Estimates, from a fitted model

Each compound, then its ML-estimated Debye temperature θ_D [K]
C$_2$Co$_2$V is 580
Sn1.55Bi0.45Sb is 190
Ni0.1Pt0.9 is 250
La0.25Nd0.75 is 150
P6$_3$/mmc COZr$_2$ is 580
P21/m MoTe0.8Se1.2 is 210
Pd$_2$STi$_4$ is 300
CaMn is 260